# Values estimated by a neural network for materials that may not exist

Crystal  Space group  System  Theory  Remark  Result
AsN2F5  Immm  -  ML-r²SCAN+rVV10  without LO-TO splitting  ω_max(Γ) 2091 cm⁻¹
Y9TlSi3BiI19  P-1  -  ML-r²SCAN+rVV10  -  conduction-band effective mass 1.2 m_0
Sr10VNi3O17  Pm-3n  -  ML-DFT (r2SCAN)  -  ħω_p 1.1 eV
Ga3As2Te4(110)  C2/c  -  ML-DFT (r2SCAN)  -  E_vac − E_VBM 5.1 eV
GeSi2O2  P1  -  ML-hybrid DFT (HSE06)  -  clamped-ion dielectric permittivity ε(∞) 5.8
LaAlO3–NaSbO3 heterointerface on a (001) Ba0.5Pb0.5TiO3 substrate  -  -  an ML model of a dielectric-dependent hybrid+SOC  this method failed a lab check  CBM of NaSbO3 relative to LaAlO3 -3.0 eV
MoTc2Be(110)  Fm-3m  -  an ML model of the study of adsorption in HSE06 (starting from r²SCAN's structures)  -  HSE06 adsorption energy of OH -1.1 eV
Fe4SiNi2GeO12  Pmm2  migration of the Fe interstitial, ion charge: 1, path: the easiest  ML-HSE06 on a learned potential's paths  -  activation barrier for hopping 1.3 eV
non-crystalline Ni82Ta18  -  -  ML-DFT (r2SCAN)  a learned potential made the glass; the modulus is about 15% above a fully relaxed glass's  E-modulus 140 GPa
Pd3Co on an amorphous HfO2 substrate  -  -  ML-DFT (r2SCAN)  a learned potential made the glass  unrelaxed work of adhesion 1.4 J/m^2
InSe  R3m  As on Se's site  ML-r²SCAN+rVV10 with HSE06 band edges  further charges may be stable  (+/0) defect level above the top of the valence band 0.0 eV
Os(0001) on TiO2(110) (brookite structure)  -  -  ML-r²SCAN+rVV10 with HSE06 band edges  -  Schottky barrier Φn 0.6 eV
NbN(100)–PtSe2 monolayer interface  -  -  ML-r²SCAN+rVV10 with HSE06 band edges  this method failed a lab check  Schottky barrier Φn 0.7 eV
Ti4V2Ge3C3  C2/c  -  ML-DFT (r2SCAN)  -  ħω_p 3.5 eV
Al0.78Mg0.22O0.846N0.363 glass  -  -  ML-r²SCAN with HSE06's shift  a learned potential made the glass; this method failed a lab check  predicted optical band gap Eg from the Tauc plot 4.2 eV
As46Se40Si14 glass  -  -  ML-r²SCAN with HSE06's shift  a learned potential made the glass; this method failed a lab check  predicted optical band gap Eg from the Tauc plot 1.5 eV
48.1Ta2O5–51.9ZrO2 glass (mol%)  -  -  ML-DFT (r2SCAN)  a learned potential made the glass  static dielectric constant 20
AgMg(110)/Al2O3(0001) (corundum structure) interface  -  -  ML-r²SCAN+rVV10  this method failed a lab check  interfacial work of separation 1.5 J/m^2
WTeO6  Pn-3  Te vacancy, in the growth that favours it most  ML-r²SCAN with HSE06 band edges  further charges may be stable  formation energy with the Fermi level at midgap 7.2 eV
Li2Mg3SnP4  I-42m  Sn on Mg's site  ML-r²SCAN with HSE06 band edges  further charges may be stable  (0/−) defect level above the top of the valence band 2.1 eV
R-3m CaGa2As2(10-14) on Cmcm SnSe(010)  -  -  ML-r²SCAN+rVV10  this method failed a lab check  interfacial work of separation 0.6 J/m^2
K3Al2P3  P2_1/m  P vacancy (V_P)  ML-r²SCAN+rVV10 with HSE06 band edges  further charges may be stable  (+/0) defect level above the top of the valence band 1.7 eV
In0.75Al0.0625Ga0.1875P/Al0.125Ga0.875As on Ge(110)  -  -  ML-HSE06+SOC  this method failed a lab check  VBM of In0.75Al0.0625Ga0.1875P relative to Al0.125Ga0.875As -0.3 eV
Ni(001)/Ti-ended TiB2(0001) (aluminium diboride type) interface  -  -  ML-r²SCAN+rVV10  this method failed a lab check  interfacial work of separation 5.7 J/m^2